# Properties predicted by machine learning for real and hypothetical materials

Within ML-DFT (r2SCAN), PoO_x-inserted amorphous SiO2/HfO2 at a cation dose of 3.6×10¹⁴ cm⁻² (remark: a learned potential made the glass; this method failed a lab check; the HfO2 is largely crystalline) is found to have a threshold shift of -0.844 V.

amorphous SiO2/HfO2 with an oxide layer of 75% Al and 25% In was studied in ML-DFT (r2SCAN) (remark: a learned potential made the glass; this method failed a lab check; the HfO2 is largely crystalline), where its threshold shift equals 0.093 V.